Learned estimates of DFT results for possibly hypothetical materials.

At the ML-r2SCAN level, amorphous SiO2/HfO2 with a dipole layer of Nd oxide (remark: a learned potential made the glass; this method failed a lab check; the HfO2 is largely crystalline) shows a ΔVT of -0.574 V.